Estimates for ideal, clean interfaces

Q: What does ML-estimated r²SCAN+rVV10 give for the V3S(110) (I-42m)/IrO2(110) (P42/mnm) interface?
A: The work of separation is 4.11 J/m².

Task: estimate the ML-estimated r²SCAN+rVV10 result for Pbcm TlF(001) on Pm-3m KMgH3(110).
Answer: work of separation 0.75 J/m²

Task: estimate the ML-estimated r²SCAN+rVV10 result for the Li2Se(111) (Fm-3m)/CaMoO4(001) (I41/a) interface.
Answer: work of separation 0.61 J/m²

Task: estimate the ML-estimated r²SCAN+rVV10 result for a Zr(0001)/Si-terminated W5Si3(110) stack (remark: this method has passed no lab check, and failed one on pairs that react).
Answer: work of separation 3.7 J/m²

Task: estimate the ML-estimated r²SCAN+rVV10 result for the Y2C(0001) (R-3m)/Si(110) (Fd-3m) interface (remark: this method failed a lab check: work of separation).
Answer: work of separation 3.31 J/m²

Task: estimate the ML-estimated r²SCAN+rVV10 result for the PtAl(100) (P213)/SrNiF6(10-10) (R-3m) interface (remark: this method failed a lab check: work of separation).
Answer: work of separation 2.06 J/m²

Task: estimate the ML-estimated r²SCAN+rVV10 result for P63/m LaBr3(11-20) on Fm-3m Li3Sb(100).
Answer: work of separation 0.51 J/m²

Task: estimate the ML-estimated r²SCAN+rVV10 result for Im-3m Mo(110) on Ccce AuSn4(010).
Answer: work of separation 2.9 J/m²

Q: What does ML-estimated r²SCAN+rVV10 give for the SmRh(111) (Pm-3m)/Ti2O(10-10) (P-3m1) interface?
A: The work of separation is 3.97 J/m².

Task: estimate the ML-estimated r²SCAN+rVV10 result for the NbO(100) (Pm-3m)/ScPt(111) (Pm-3m) interface.
Answer: work of separation 3.1 J/m²

Q: What does ML-estimated r²SCAN+rVV10 give for a Cu3Au(111)/TiC(001) stack (remark: this method has passed no lab check, and failed one on pairs that react)?
A: The work of separation is 2.14 J/m².

Task: estimate the ML-estimated r²SCAN+rVV10 result for Ta(110) on TiSi2(010) (C49 structure) (remark: this method has passed no lab check, and failed one on pairs that react).
Answer: work of separation 4.3 J/m²

Task: estimate the ML-estimated r²SCAN+rVV10 result for a Sb(0001)/Si-terminated Mo3Si(110) stack (remark: this method has passed no lab check, and failed one on pairs that react).
Answer: work of separation 1.14 J/m²

Q: What does ML-estimated r²SCAN+rVV10 give for the MoP(10-11) (P-6m2)/Ag(111) (Fm-3m) interface?
A: The work of separation is 2.39 J/m².

Q: What does ML-estimated r²SCAN+rVV10 give for the NbSb2(20-1) (C2/m)/W(100) (Im-3m) interface?
A: The work of separation is 3.2 J/m².

Task: estimate the ML-estimated r²SCAN+rVV10 result for the Cu(100) (Fm-3m)/Ta(110) (Im-3m) interface.
Answer: work of separation 4 J/m²

Task: estimate the ML-estimated r²SCAN+rVV10 result for Fm-3m Ca(110) on Fm-3m LaMg3(110).
Answer: work of separation 1.31 J/m²

Task: estimate the ML-estimated r²SCAN+rVV10 result for P63/mmc Pm(0001) on P63/mmc Hf(10-10).
Answer: work of separation 2.81 J/m²

Q: What does ML-estimated r²SCAN+rVV10 give for the Al2O3(100) (C2/m)/Ca3WO6(001) (P21/c) interface?
A: The work of separation is 1.48 J/m².

Task: estimate the ML-estimated r²SCAN+rVV10 result for the TaN(10-10) (P-6m2)/SmRh(110) (Pm-3m) interface.
Answer: work of separation 2.54 J/m²

Task: estimate the ML-estimated r²SCAN+rVV10 result for the HfSi2(010) (Cmcm)/SrO(100) (Fm-3m) interface (remark: this method failed a lab check: work of separation).
Answer: work of separation 2.44 J/m²

Task: estimate the ML-estimated r²SCAN+rVV10 result for the AlB2(0001) (P6/mmm)/AlN(0001)B (P63mc) interface (remark: this method failed a lab check: work of separation).
Answer: work of separation 3.24 J/m²

Q: What does ML-estimated r²SCAN+rVV10 give for the FePt(001) (P4/mmm)/LaCuOS(102) (P4/nmm) interface (remark: this method failed a lab check: work of separation)?
A: The work of separation is 2.05 J/m².

Task: estimate the ML-estimated r²SCAN+rVV10 result for the CuGaTe2(110) (I-42d)/KCl(100) (Fm-3m) interface.
Answer: work of separation 0.2 J/m²